Sr2CoGa6 (space group Fm-3m) | ML-r2SCAN | B0 58 GPa
ZnSe(110) grown on La4Ti3O12(0001) | ML-r2SCAN+rVV10 (remark: this method failed a lab check) | work of separation per unit area 0.74 J m-2
cubic C(100) grown on NdSF(001) | ML-r2SCAN+rVV10 (remark: this method failed a lab check) | work of separation per unit area 1.72 J m-2
WB2 on top of 6H-SiC(0001) | ML-r2SCAN | interfacial energy 1.37 J m-2